{"compound": "glassy 53.8Al2O3-41.5SiO2-4.6MgO (mol%)", "method": "an ML model of a learned potential", "density (d) [g/cc]": 2.72}
{"compound": "glassy As55Si11S34", "method": "an ML model of a learned potential", "density (d) [g/cc]": 3.26}
{"compound": "glassy 39.5La2O3-36Al2O3-24.6SiO2 (mol%)", "method": "an ML model of a learned potential", "density (d) [g/cc]": 4.58}
{"compound": "glassy Sb16Si19Se65", "method": "an ML model of a learned potential", "density (d) [g/cc]": 3.96}
{"compound": "glassy 61.7SiO2-31.9MgO-6.4Y2O3 (mol%)", "method": "an ML model of a learned potential", "density (d) [g/cc]": 2.84}
{"compound": "a-Si₃₀.₃Sc₂.₄Ti₁.₇O₆₁.₇N₃.₉", "method": "an ML model of a learned potential", "density (d) [g/cc]": 2.32}
{"compound": "a-Si₂₆.₃La₉.₂O₆₀.₆N₃.₉", "method": "an ML model of a learned potential", "density (d) [g/cc]": 3.43}
{"compound": "amorphous Si97Mg3 oxide", "method": "an ML model of a learned potential", "density (d) [g/cc]": 2.19}
{"compound": "amorphous Ti47Mg47As6 oxide", "method": "an ML model of a learned potential", "density (d) [g/cc]": 3.88}
{"compound": "amorphous Si96Sb4 oxynitride with 37% N", "method": "an ML model of a learned potential", "density (d) [g/cc]": 2.73}
{"compound": "glassy Ge0.91Sr0.09O1.015N0.596", "method": "an ML model of a learned potential", "density (d) [g/cc]": 3.99}
{"compound": "glassy Si9Sb9Se82", "method": "an ML model of a learned potential", "density (d) [g/cc]": 4.12}
{"compound": "glassy 95.3SiO2-4.7La2O3 (mol%)", "method": "an ML model of a learned potential", "density (d) [g/cc]": 2.53}
{"compound": "glassy Ge11S41Se48", "method": "an ML model of a learned potential", "density (d) [g/cc]": 3.18}
{"compound": "glassy As25Ga16Se59", "method": "an ML model of a learned potential", "density (d) [g/cc]": 4.44}
{"compound": "glassy 40.9Al2O3-40.9Y2O3-18.2SiO2 (mol%)", "method": "an ML model of a learned potential", "density (d) [g/cc]": 4.00}
{"compound": "glassy Sb27As5Ge11Te57", "method": "an ML model of a learned potential", "density (d) [g/cc]": 5.84}
{"compound": "glassy 47.3TiO2-21.2Y2O3-31.5SiO2 (mol%)", "method": "an ML model of a learned potential", "density (d) [g/cc]": 4.17}
{"compound": "glassy Se17Sb26Si57", "method": "an ML model of a learned potential", "density (d) [g/cc]": 4.17}
{"compound": "glassy 93.6SiO2-5.3Y2O3-1.1Sc2O3 (mol%)", "method": "an ML model of a learned potential", "density (d) [g/cc]": 2.46}
{"compound": "glassy Ge8Si13As5Te74", "method": "an ML model of a learned potential", "density (d) [g/cc]": 4.99}
{"compound": "glassy As44S56", "method": "an ML model of a learned potential", "density (d) [g/cc]": 3.06}
{"compound": "amorphous Al17Ge16S67", "method": "an ML model of a learned potential", "density (d) [g/cc]": 2.32}
{"compound": "glassy As28Ge9Se63", "method": "an ML model of a learned potential", "density (d) [g/cc]": 4.12}